Surrogate-model predictions

Si2N2O [Cmc21], Cu at a site normally held by Si paired with substitutional O on the N site at nearest-neighbour distance / ML-estimated HSE06 / binding energy when E_F lies at mid-gap 3.6 eV